Estimates, from a fitted model

For each compound: ML-estimated volume per atom [Å³ per atom]; ML-estimated bulk modulus B [gigapascals]; ML-estimated Young's modulus [GPa]; ML-estimated θ_D [K]
Ni2W2N: 11.6, 318, 328, 383
K$_{2}$Hg$_{3}$Sn$_{2}$Se$_{5.6}$S$_{2.4}$: 29, 20.2, 27.4, 143
Ca$_{2}$Hg$_{2}$OF$_{6}$: 13.9, 89, 77, 271
Rb2ZnF6: 16.3, 26.3, 29.6, 226
RbTb2NbO6: 14.8, 112, 144, 378
CsLaCoS$_{3}$: 28, 28.9, 39.3, 201
Na$_{2}$H$_{2}$C$_{3}$S$_{2}$O$_{7}$F$_{6}$: 12.6, 15.7, 20.8, 261
K8Mn2Si8GeO26: 14.6, 60, 79, 453
BaH$_{8}$C$_{2}$As$_{4}$Cl$_{2}$O$_{2}$: 15.5, 15.3, 21.9, 213
KLaH$_{2}$Se$_{2}$O$_{9}$: 14.0, 42.8, 51, 306
P7Ta5O30: 14.3, 100, 140, 447
K$_{0.5}$Rb$_{0.5}$Bi$_{3}$F$_{10}$: 15.2, 41.7, 53, 232
P3I7: 38, 9.7, 16.0, 114
Ba$_{3}$ZnN$_{2}$O: 22, 55, 69, 235
VFeMoS$_{7}$: 21, 30.5, 43.9, 250
PrGeAu: 22, 89, 108, 244